Machine-learning estimates, not calculations

Task: estimate the surrogate r²SCAN+rVV10 result for Pt(111) on S-ended Ti2SC(0001) (211 MAX structure) (remark: this method has passed no lab check, and failed one on pairs that react).
Answer: work of separation 1.88 J/m2

Q: What does surrogate r²SCAN+rVV10 give for a cubic ScAl3(110)/cubic Co2MnSi(110) junction?
A: The work of separation is 3.64 J/m2.

Q: What does surrogate r²SCAN+rVV10 give for a hexagonal FeSn(10-10)/monoclinic Nb2Se3(10-1) junction?
A: The work of separation is 0.86 J/m2.

Q: What does surrogate r²SCAN+rVV10 give for a tetragonal HfH2(101)/tetragonal Sr2TiO4(001) junction (remark: this method failed a lab check: work of separation)?
A: The work of separation is 0.97 J/m2.

Q: What does surrogate r²SCAN+rVV10 give for a CsCl-type TbMg(100)/hexagonal ZnO(11-20) junction (remark: this method failed a lab check: work of separation)?
A: The work of separation is 3.39 J/m2.

Task: estimate the surrogate r²SCAN+rVV10 result for Pm-3m TmMg(100) on I4/mmm Sr4As2O(001) (remark: this method failed a lab check: work of separation).
Answer: work of separation 1.06 J/m2

Task: estimate the surrogate r²SCAN+rVV10 result for a rhombohedral Bi3Se4(0001)/hexagonal Si3N4(0001) junction (remark: this method failed a lab check: work of separation).
Answer: work of separation 1.01 J/m2

Q: What does surrogate r²SCAN+rVV10 give for Fm-3m Pt(111) on Fd-3m Lu2Sn2O7(110) (remark: this method failed a lab check: work of separation)?
A: The work of separation is 1.31 J/m2.

Task: estimate the surrogate r²SCAN+rVV10 result for the interface between CuPd(110) and monazite-structured LaPO4(010) (remark: this method failed a lab check: a work of adhesion's change between two substrates).
Answer: work of separation 0.74 J/m2

Q: What does surrogate r²SCAN+rVV10 give for Fm-3m NiSi2(110) on C2/c YNbO4(010) (remark: this method failed a lab check: work of separation)?
A: The work of separation is 0.39 J/m2.

Q: What does surrogate r²SCAN+rVV10 give for a cubic ZrC(100)/hexagonal TaB2(10-11) junction?
A: The work of separation is 2.26 J/m2.

Task: estimate the surrogate r²SCAN+rVV10 result for Fm-3m Cu(110) on Pm-3n Nb3Ge(111).
Answer: work of separation 3.88 J/m2

Q: What does surrogate r²SCAN+rVV10 give for Cmc21 MoP2(010) on P213 RuGe(100) (remark: this method failed a lab check: work of separation)?
A: The work of separation is 2.6 J/m2.

Q: What does surrogate r²SCAN+rVV10 give for a cubic PbSe(100)/trigonal CdAs2O6(10-10) junction?
A: The work of separation is 0.73 J/m2.

Q: What does surrogate r²SCAN+rVV10 give for an orthorhombic NiGe(101)/hexagonal BeO(11-20) junction (remark: this method failed a lab check: work of separation)?
A: The work of separation is 0.72 J/m2.

Q: What does surrogate r²SCAN+rVV10 give for P42/mnm TiO2(110) on F-43m Li2AgSb(110)?
A: The work of separation is 1.3 J/m2.